Estimates for ideal, clean interfaces

HfMo$_{2}$(110) (Fd$\bar{3}$m)/potassium auride oxide (110) (Pm$\bar{3}$m) interface
functional: ML-predicted r2SCAN+rVV10
remark: this method failed a lab check: work of separation
work of separation: 2.15 J/m²

P63/mmc NiSb(0001) on Fm-3m VH2(111)
functional: ML-predicted r2SCAN+rVV10
work of separation: 2.64 J/m²